| Formula | Space group | Theory | Predicted E_gap [eV] |
|---|---|---|---|
| Bi1 I1 S2 Zn4 | No. 139 | ML-r²SCAN+rVV10 | 0.4 |
| Ba2 F1 P1 | No. 12 | ML-r²SCAN+rVV10 | 1.2 |
| Ca2 La1 Pd2 | No. 15 | ML-DFT-r2SCAN | 0.0 |
| C16H12Cl2O4 | No. 2 | ML-r²SCAN+rVV10 | 2.7 |